Estimates for ideal, clean interfaces

- Cd(0001)/Ru-terminated RuSi(111) interface: ML-estimated r2SCAN+rVV10 (remark: this method has passed no lab check, and failed one on pairs that react) interfacial cleavage energy 2.23 J/m²
- Pnma Cr3C(001) on Pmc21 ScAlN2(110) [wurtzite (10-10)]: ML-estimated r2SCAN+rVV10 (remark: this method failed a lab check: work of separation) work of separation (WoS) 3.72 J/m²
- TbVO4(100) (I41/amd) deposited on CaO2H2(0001) (P-3m1): ML-estimated r2SCAN+rVV10 work of separation (WoS) 0.58 J/m²
- AgBr(111) (Fm-3m) deposited on CdS(111)A (F-43m): ML-estimated r2SCAN+rVV10 work of separation (WoS) 0.86 J/m²
- Sb(0001) on ZrSi(210) (FeB structure): ML-estimated r2SCAN+rVV10 (remark: this method has passed no lab check, and failed one on pairs that react) interfacial cleavage energy 1.09 J/m²
- CdS(10-10) (P63mc) deposited on KCuO2(010) (Cmcm): ML-estimated r2SCAN+rVV10 work of separation (WoS) 0.21 J/m²
- PtTe2(0001) (P-3m1) deposited on Bi2Ir2O7(111) (Fd-3m): ML-estimated r2SCAN+rVV10 work of separation (WoS) 0.99 J/m²
- 4H SiC(10-10) deposited on Ca2V2O7(001) (P-1): ML-estimated r2SCAN+rVV10 work of separation (WoS) 2.22 J/m²
- PbSe(111) (Fm-3m) deposited on WSe2(0001) (P63/mmc): ML-estimated r2SCAN+rVV10 work of separation (WoS) 0.28 J/m²
- Ru(10-10) (P63/mmc) deposited on ZrB2(11-20) (P6/mmm): ML-estimated r2SCAN+rVV10 work of separation (WoS) 4.82 J/m²
- Li(100) (Im-3m) deposited on BaGeF6(11-20) (R-3m): ML-estimated r2SCAN+rVV10 (remark: this method failed a lab check: work of separation) work of separation (WoS) 2.18 J/m²
- Mg4Nb2O9(0001) (P-3c1) deposited on GeSb2Te4(0001) (R-3m): ML-estimated r2SCAN+rVV10 work of separation (WoS) 0.5 J/m²